Rough figures, taken from calculations and perturbed at random

approximate HSE06 predicts that a complex of Mg on the Sc site and a missing O atom in C-type Sc2O3 has a transition level above valence band (+1/0) of 4.12 eV.

approximate HSE06 predicts that the 1NN complex of N at a site normally held by O with F occupying one O site in hexagonal La2O3 (remark: F_O–N_O(+3) has rearranged away from the named sites; the host may rearrange around F_O–N_O(+3); F_O–N_O(+2) has rearranged away from the named sites; the host may rearrange around F_O–N_O(+2)) has a ε(+3/+2) − E_V of 2.26 eV.

approximate HSE06 gives a single Al atom replacing Zr as a nearest neighbour of the Ca-on-Zr substitution in monoclinic ZrO2 (remark: the host may rearrange around Al_Zr–Ca_Zr(0); the host may rearrange around Al_Zr–Ca_Zr(-1)) a (0/-1) level measured from the valence band maximum of 0.98 eV.

approximate HSE06 predicts that Mg at a site normally held by Si as a nearest neighbour of the N_C substitutional defect in 4H-SiC has a position of the 0/-1 level above the VBM of 1.04 eV.

approximate HSE06 gives a complex of Ga occupying one As site and the In_Ga substitutional defect at nearest-neighbour separation in zinc-blende GaAs a transition level above valence band (-1/-2) of 1.13 eV.

approximate HSE06 gives the C_O-C_Si pair in α-quartz SiO2 a ε(+1/0) above the valence band maximum of 3.77 eV.

approximate HSE06 gives the S_N-Sn_Ga complex in wurtzite GaN (space group P63mc) (remark: at or just beyond a band edge in HSE06) a +1/0 level relative to the VBM of 3.58 eV.

approximate HSE06 predicts that the H_i-H_i complex in wurtzite BeO (space group P63mc) has a 0/-2 level, VBM-referenced of 7.27 eV.

approximate HSE06 predicts that the nearest-neighbour pair of substitutional P on the Si site and a vacancy on the Si sublattice in ZrSiO4 (space group I41/amd) (remark: the host may rearrange around P_Si–v_Si(+3); P_Si–v_Si(+3) has rearranged away from the named sites; the host may rearrange around P_Si–v_Si(+2); P_Si–v_Si can rearrange into a lower defect; a lower state of P_Si–v_Si(+2) may be missing; a lower state of P_Si–v_Si(+3) may be missing) has a transition level above valence band (+3/+2) of 0.65 eV.

approximate HSE06 predicts that a nearest-neighbor pair of a vacant O site and Ga substituting for Zn in wurtzite ZnO has a transition level above valence band (+3/+1) of 1.25 eV.

approximate HSE06 predicts that Al on Si's site next to Al on Si's site in diamond cubic Si has a ε(0/-1) above the valence band maximum of 0.35 eV.

approximate HSE06 predicts that a missing S atom beside substitutional Nb on the Mo sublattice in bulk 2H-MoS2 has a ε(0/-1) referenced to the valence band edge of -0.44 eV.

approximate HSE06 gives the 1NN complex of substitutional Sn on the Ga site with a vacancy on the Zn sublattice in InGaZnO4 (space group P2/m) (an ordered alloy) (remark: the host may rearrange around Sn_Ga–v_Zn(+2); a lower state of Sn_Ga–v_Zn(+2) may be missing) a +2/-1 thermodynamic level (from VBM) of 0.95 eV.

approximate HSE06 gives a vacancy of O next to interstitial H in cubic Y2O3 (space group Ia-3) (remark: the atom fills the vacancy) a location of ε(+1/-1) above the valence band edge of 5.19 eV.

approximate HSE06 gives the Cd-on-In substitution immediately neighbouring Mg at a site normally held by In in zinc-blende InP a -1/-2 ionization level above the VBM of -0.4 eV.

approximate HSE06 predicts that a Li atom occupying an Al site beside B substituting for Al in wurtzite AlN (remark: the host may rearrange around B_Al–Li_Al(+1)) has a E(+1/0) − E_VBM of 0.39 eV.

approximate HSE06 predicts that the F_O-W_Hf pair in Hf0.5Zr0.5O2 in hafnia's polar orthorhombic form, with Hf and Zr in alternate (001) planes has a ε(+2/+1) referenced to the valence band edge of 2.76 eV.

approximate HSE06 predicts that a B_N substitution beside an Al_B substitution in bulk hexagonal BN has a transition level above valence band (+1/0) of 1.71 eV.

approximate HSE06 predicts that a complex of one Mg atom in place of a host Cu atom and a vacant O site at nearest-neighbour separation in cuprite (Cu2O) (remark: Mg_Cu–v_O(+1) has rearranged away from the named sites; Mg_Cu–v_O(0) has rearranged away from the named sites) has an energy of the +1/0 transition above the valence band top of 1.29 eV.

approximate HSE06 predicts that Sr on Hf's site next to interstitial Li in monoclinic HfO2 (remark: at or just beyond a band edge in HSE06) has a ε(-1/-2) referenced to the valence band edge of 5.64 eV.

approximate HSE06 gives substitutional Li on the Ga site immediately neighbouring a single F atom replacing O in monoclinic Ga2O3 a 0/-1 thermodynamic level (from VBM) of 1.67 eV.

approximate HSE06 gives a complex of F replacing an O atom and a H interstitial in α-Al2O3 (remark: a lower state of F_O–H_i(+3) may be missing) a ε(+3/+2) referenced to the valence band edge of -0.32 eV.

approximate HSE06 gives a complex of aluminum replacing a silicon atom and carbon on the nitrogen site in orthorhombic Si2N2O (remark: the host may rearrange around Al_Si–C_N(+2)) an energy of the +2/0 transition above the valence band top of 0.96 eV.

approximate HSE06 gives a nearest-neighbor pair of substitutional N on the O sublattice and Mg substituting for In in bixbyite In2O3 a ε(+1/-1) above the valence band maximum of 2.11 eV.

approximate HSE06 gives the Mg_Al-Si_Al complex in rhombohedral LaAlO3 (space group R-3c) a transition level above valence band (+2/+1) of 0.21 eV.

approximate HSE06 predicts that the Ge_Si-P_Si pair in β-Si3N4 (remark: Ge_Si–P_Si(-3) has rearranged away from the named sites; some electrons of Ge_Si–P_Si(-3) may be the host's own) has a thermodynamic -1/-3 level above the valence band of 4.98 eV.

approximate HSE06 gives a vacant oxygen site next to a vacancy on the titanium site in anatase TiO2 (space group I41/amd) (remark: the host may rearrange around v_O–v_Ti(+1)) a thermodynamic charge transition level (+1/-2) from the valence band of 1.8 eV.

approximate HSE06 gives a phosphorus atom occupying a tellurium site paired with a vacant tellurium site in zinc-blende ZnTe (remark: the host may rearrange around P_Te–v_Te(-1); P_Te–v_Te can rearrange into a lower defect) a thermodynamic charge transition level (+1/-1) from the valence band of 1.82 eV.

approximate HSE06 gives a vacancy of O next to interstitial H in rock-salt MgO (remark: the atom fills the vacancy; at or just beyond a band edge in HSE06) a ε(+1/-1) above the valence band maximum of 5.93 eV.

approximate HSE06 predicts that a complex of a single C interstitial and N occupying one C site at nearest-neighbour separation in C (space group Fd-3m) has a transition level above valence band (+1/0) of 0.8 eV.

approximate HSE06 gives the O_As-V_As complex in zinc-blende AlAs (space group F-43m) (remark: the host may rearrange around O_As–v_As(+2); O_As–v_As can rearrange into a lower defect; at or just beyond a band edge in HSE06) a transition level above valence band (+4/+2) of -0.19 eV.